The numbers that follow are not calculations or measurements: all are machine-learned estimates of what the specified method would give. Some random noise has been added.

System: one Zr atom in an interstitial position at the boundary between Si(111) and a film of Pd2Ge (remark: an idealized interface); functional: ML-r2SCAN; minimum segregation energy (interface minus semiconductor interior, at the most favourable site): -1.6 eV.
For Be5Au on Si(110) with the B_Si substitutional defect at the interface (remark: an idealized interface), the best-site segregation energy at the ML-r2SCAN level of theory is -0.8 eV.
Entry for an extra Mn atom between lattice sites in the interfacial region of TaSi2 (CrSi2 type)/SiGe(110) (remark: an idealized interface): ML-r2SCAN interfacial dopant segregation energy = -2.4 eV.
ML-r2SCAN | Ru (hcp) on Ge(001) with S on the Ge sublattice at the interface (remark: an idealized interface) | interfacial segregation energy (energy at the preferred interface site, taking the semiconductor interior as zero) | about -2.78 eV
Next is substitutional Mg where TiCu (relaxed from COD 1524654) meets Si(001) (remark: an idealized interface), where ML-r2SCAN puts the dopant segregation energy at -3.0 eV.
For one H atom in an interstitial position at the interface that Si(001) forms with Ta2Ni (remark: an idealized interface), the interfacial dopant segregation energy at the ML-r2SCAN level of theory is -0.9 eV.
In this work, the best-site segregation energy for an extra B atom between lattice sites at the interface between Sc3Si5 and SiGe(110) (remark: an idealized interface) at the ML-r2SCAN level is -3.52 eV.
For a single C atom replacing Si at the buried interface of IrO2-covered Si(111) (remark: an idealized interface), we find the ML-r2SCAN interface segregation energy to be -1.9 eV.
At the ML-r2SCAN level, the segregation energy for the Ti5Si3 (Mn5Si3 type)/Ge(110) interface with one H atom in an interstitial position (remark: an idealized interface) is -1.8 eV.
Turning to the N interstitial at the interface that Si(111) forms with Yb3Ge5 (AlB2 type with ordered vacancies) (remark: an idealized interface), the ML-r2SCAN dopant segregation energy (best interface site relative to the semiconductor interior, negative if the interface is preferred) amounts to about -2.6 eV.
Q: What is the ML-r2SCAN best-site segregation energy for one H atom in an interstitial position sitting between the amorphous SiO2 film and the Si(001) surface (remark: an idealized interface; a learned potential made the glass)? A: -0.7 eV.
When a single Ta interstitial at the amorphous Lu0.8Nb0.2O1.7/Ge(001) interface (remark: an idealized interface; a learned potential made the glass) is treated with ML-r2SCAN, the interfacial dopant segregation energy is about -4.5 eV.
